Rough figures, taken from calculations and perturbed at random

[approximate HSE06 hybrid DFT] periclase (MgO), (Li_Mg + Sc_Mg) complex (remark: at or just beyond a band edge in HSE06): trap level Et − Ev (0/-1) = 6.16 eV
[approximate HSE06 hybrid DFT] alpha-quartz SiO2 (P3221), (P_Si + S_O) complex: trap level Et − Ev (+2/+1) = -0.47 eV
[approximate HSE06 hybrid DFT] diamond cubic Si (Fd-3m), Ge on Si's site next to Se on Si's site: trap level Et − Ev (+2/+1) = 0.69 eV
[approximate HSE06 hybrid DFT] monoclinic HfO2 (P21/c), N on O's site next to S on O's site (remark: a level of N_O–S_O may be missing): trap level Et − Ev (+1/-1) = 3.13 eV